These calculated values have been blurred a little, so none is exact

approximate r2SCAN run on MoS2, interstitial N atoms in the -1 charge state, bulk 2H finished: activation energy for migration (within the (0 0 1) plane) = 2.09 eV
approximate HSE06 run on GaAs in F-43m, 0 state of Pt atom at an interstitial site, zinc-blende finished: migration barrier (in all three dimensions) = 0.81 eV